Approximate values: calculated results with some random noise added.

For reference, the approximate r²SCAN+rVV10 work per unit area to separate the interface into two free surfaces for the MgBe2N2 (0001)/ZnO (11-20) interface is about 2.23 J m-2.
The predicted work per unit area to separate the interface into two free surfaces for Fm-3m CrN(100) on P3121 Te(10-10), using approximate r²SCAN+rVV10, is about 0.42 J m-2.
When Pnma HfSi(110) on I4/mcm AgAuF4(110) (remark: this method failed a lab check: work of separation) is treated with approximate r²SCAN+rVV10, the work per unit area to separate the interface into two free surfaces is 4.37 J m-2.
For the reversible work per unit area to separate the interface into two free surfaces of Nb(110) on Ti-ended Ti2AlC(0001) (211 MAX structure), approximate r²SCAN+rVV10 yields about 4.6 J m-2.
Checked the approximate r²SCAN+rVV10 reversible work per unit area to separate the interface into two free surfaces for Cu(111) on ZrO2(101) (tetragonal zirconia structure) (remark: this method failed a lab check: a work of adhesion's change between two substrates) and got about 1.1 J m-2.
The approximate r²SCAN+rVV10 data give the work per unit area to separate the interface into two free surfaces for the NbAs (001)/Pd4S (001) interface as about 3.65 J m-2.
Approximate r²SCAN+rVV10 work per unit area to separate the interface into two free surfaces for the Pd (100)/Gd3NbO7 (010) interface (remark: this method failed a lab check: work of separation): about 0.84 J m-2.
With the approximate r²SCAN+rVV10 functional, the reversible work per unit area to separate the interface into two free surfaces for CoAl (110) bonded to Al-terminated AlB2 (0001) works out to 4.0 J m-2.
Question: For the MoB (001)/TaSb2 (001) interface, what is the work per unit area to separate the interface into two free surfaces in approximate r²SCAN+rVV10? Answer: 3.37 J m-2.
In this work, the reversible work per unit area to separate the interface into two free surfaces for Hf (0001) bonded to LaScO3 (010) (remark: this method failed a lab check: a work of adhesion's change between two substrates) at the approximate r²SCAN+rVV10 level is about 2.88 J m-2.
This section concerns Pn-3m Ag2O(110) on Fm-3m K2PdCl6(110), whose work per unit area to separate the interface into two free surfaces in approximate r²SCAN+rVV10 is about 0.8 J m-2.
Going by approximate r²SCAN+rVV10, the work per unit area to separate the interface into two free surfaces for Fm-3m PbS(100) on P3121 Te(10-10) should be about 0.12 J m-2.
The approximate r²SCAN+rVV10 number for the work per unit area to separate the interface into two free surfaces of the Fe3Al (110)/AlInP2 (100) [zincblende (110)] interface (remark: this method failed a lab check: work of separation) is 2.12 J m-2.
In the approximate r²SCAN+rVV10 description of RuAl (110) bonded to MoSi-terminated Mo3Si (001), the reversible work per unit area to separate the interface into two free surfaces is 4.4 J m-2.
The predicted work per unit area to separate the interface into two free surfaces for the GeAsSe (001)/FeAs2 (010) interface, using approximate r²SCAN+rVV10, is about 0.05 J m-2.
